Cs3Sb4O10(YO3) (space group P-1) / ML-DFT (r2SCAN) / formation energy: -1.94 eV per atom
Mn3CoSi4 (space group R3) / ML-DFT (r2SCAN) / formation energy: -0.34 eV per atom